A fitted model's guesses for possibly hypothetical materials.

formula  symmetry  case  functional  remark  result
orthorhombic ordered Hg0.5Cd0.5Se (010)  Pmn21, no. 31  -  ML-r2SCAN+rVV10  -  ionization energy 5.73 eV
monoclinic SrAl2Si2O8  P21/c, no. 14  temperature: 300 K  ML-r2SCAN meta-GGA  -  κ_lat without phonon-isotope scattering 4.0 W/mK
iridium(001)/nickel monosilicide (011) stack  -  -  ML-r2SCAN+rVV10  this method failed a lab check  work of separation W_sep 4.73 J m⁻²
tetragonal intermetallic NaSrHgBi (112)  P4/nmm, no. 129  -  ML-r2SCAN meta-GGA  -  surface energy per unit area 0.43 J m⁻²
ScAu2Ag  Fm-3m  -  ML-r2SCAN meta-GGA  -  shear modulus 28.0 GPa
monoclinic Cs4LiAsO4  P21/c, no. 14  -  ML-r2SCAN meta-GGA  -  E_form -1.58 eV per atom
P63mc BeO(11-20) on Im-3m Fe(111)  -  -  ML-r2SCAN+rVV10  this method failed a lab check  work of separation W_sep 1.30 J m⁻²
monoclinic bismuth copper sulfide (Bi5CuS8)  C2, no. 5  -  ML-r2SCAN meta-GGA  -  shear modulus 17.9 GPa
YTe3  Cmcm  (010) surface  ML-r2SCAN+rVV10  -  surface energy per unit area 0.19 J m⁻²
monoclinic intermetallic Nb2RuIrAu2  P2/m, no. 10  -  ML-DFT (PBEsol)  -  E_form -0.28 eV per atom
R-3m RbPrSe2(0001)/R-3m Ba3Nb2O8(0001) junction  -  -  ML-r2SCAN+rVV10  this method failed a lab check  work of separation W_sep 0.67 J m⁻²
trigonal Mg3Zn6Te8S3  P3m1, no. 156  -  ML-r2SCAN+rVV10, without spin-orbit coupling, over all directions  -  average electron effective mass 0.39 m₀
trigonal calcium hafnium hydride (Ca2HfH8)  P-3m1, no. 164  -  ML-r2SCAN meta-GGA  -  compression modulus 58 GPa
junction between InAsSb (12.5% Sb) and In0.3125Al0.375Ga0.3125As0.3125Sb0.6875, (001) orientation, at the in-plane lattice constant of AlAs0.375Sb0.625  -  -  ML-HSE06 + SOC  this method failed a lab check  valence band discontinuity ΔE_v (positive if higher in the first layer) -0.20 eV
monoclinic ZnGe2F6  C2/c, no. 15  -  ML-r2SCAN and r2SCAN+rVV10  -  static relative permittivity 8.3
a-Ge0.26As0.03Te0.3S0.41  -  -  ML-r2SCAN+D3  a learned potential made the glass  predicted band gap E_g excluding band-tail states 1.44 eV
TaMoN/silicon(111)  -  -  ML-r2SCAN with HSE06 band edges  this method failed a lab check  barrier height Φ_Bn 0.51 eV
rhombohedral MgNi2Ge3Sb2O12  R3, no. 146  -  ML-r2SCAN+U and HSE06  -  static relative permittivity 11.0
Sr2AlTaO6  Fm-3m  (211) surface  ML-r2SCAN meta-GGA  -  surface energy per unit area 1.63 J m⁻²
scandium trialuminide (111)/tin dioxide (110) stack  -  -  ML-r2SCAN+rVV10  this method failed a lab check  work of separation W_sep 2.08 J m⁻²
monoclinic La6Sm2Cr8Si3O29  Pm, no. 6  -  ML-r2SCAN+U  -  valence-band hole effective mass 7.8 m₀
Ho5Al2Bi2  Cmce  -  ML-r2SCAN+rVV10  -  compression modulus 63 GPa
a-Zr0.29Hf0.25Nb0.25Ta0.21O2.23  -  -  ML-r2SCAN+rVV10  a learned potential made the glass  mass density 6.62 g/cc
tetragonal Rb9La2DyBi6Te18 (100)  P43212, no. 96  -  ML-r2SCAN+rVV10  -  surface energy per unit area 0.39 J m⁻²